These calculated values have been blurred a little, so none is exact.

Entry for a Fm-3m HoAs(100)/Pm-3m SrTiO3(100) Schottky contact (remark: this method failed a lab check: a barrier's change between two metals on one substrate; 4f levels left out): approximate r²SCAN+rVV10 with HSE06 band edges electron barrier = 0.56 eV.
Approximate hybrid DFT (HSE06) predicts the shift of the band offsets (In0.5Al0.5P less In0.5Ga0.5P) for Fe substituting for Al, Ga or In at the In0.5Al0.5P/In0.5Ga0.5P(001) interface (1.55×10¹⁴ atoms/cm²) to be about -0.02 eV.
Approximate DFT (r2SCAN) migration barrier (in all three dimensions) for Ti migration by the vacancy mechanism in Ir (Fm-3m, fcc, on Ir's site, paired with a vacancy of Ir): 2.9 eV.
When Sn-site In paired with Sn-site In in tetragonal SnO is treated with approximate hybrid DFT (HSE06), the transition level above valence band (-1/-2) is about 0.60 eV.
The approximate DFT (r2SCAN) result for the energy relative to the main interface site (in place of As, in the interior of GaAs) of Se replacing As at the interface between Al0.5Ga0.5As and the GaAs(001) substrate (1.56×10¹⁴ atoms/cm²) is 0.05 eV.
According to approximate r²SCAN+rVV10 with HSE06 band edges, the hole barrier from the lower sheet into the upper for 1L-CaI2/1L-Bi2Se3 (remark: this method failed a lab check: barrier for holes) equals 1.08 eV.
The short answer is that the approximate r²SCAN+rVV10 with HSE06 band edges conduction offset (film less substrate) for a Pca2_1 Bi2MoO6(100)/Fm-3m BaO(100) junction is -0.2 eV.
